Estimated by a model fitted to DFT

Formula	Functional	Remark	W_sep [J/m2]
hexagonal perovskite Ba5Ta4O15(0001)/trigonal HfS2(0001)	estimated r2SCAN+rVV10	-	0.38
P6/mmm HfB2(11-20) on I-42d CdGeAs2(110)	estimated r2SCAN+rVV10	this method failed a lab check: work of separation	2.17
tetragonal MoO2(001)/C15 YNi2(110)	estimated r2SCAN+rVV10	-	2.85
fcc Ag(100)/CsCl-type PrCd(111)	estimated r2SCAN+rVV10	-	1.94
tetragonal AgLaOS(102)/cubic CsPbCl3(100)	estimated r2SCAN+rVV10	-	0.75
orthorhombic W2C(010)/hexagonal WC(11-20)	estimated r2SCAN+rVV10	-	5.8
B2 YAg(111)/hexagonal BaAg5(0001)	estimated r2SCAN+rVV10	-	2.23
Al(111)/Ca-terminated CaTiO3(010) (orthorhombic perovskite structure) interface	estimated r2SCAN+rVV10	this method failed a lab check: a work of adhesion's change between two substrates	1.12